Estimates, from a fitted model

compound | ML-estimated static dielectric constant
Pb0.78Ba0.22F2 25.3
Ti1.99V0.01O3 22.3
Nb2HfMgS8 32.7
tetragonal Ba0.84Eu0.16ZrO3 [I4/mcm, No. 140] 42.8
BiV2EuS8 20.8
orthorhombic TaZrCeO6 [Pnma, No. 62] 33.4
IrBr4 5.5
Sr3LaTa3S12 28.7